Surrogate-model predictions

## fcc Ag, F interstitial
surrogate r2SCAN results
kinetic barrier to long-range diffusion: 0.32 eV

## Si, Ta interstitial, q = +2, diamond-cubic
ML-estimated HSE06 results
migration barrier: 2.15 eV